| compound | symmetry | method | Debye temperature from the mean phonon frequency [K] |
|---|---|---|---|
| BaMg3Pd2Rh4 | Cmcm | ML-r²SCAN | 303 |
| CaAg2GeSe4 | Pmn21 | ML-r2SCAN+rVV10 | 251 |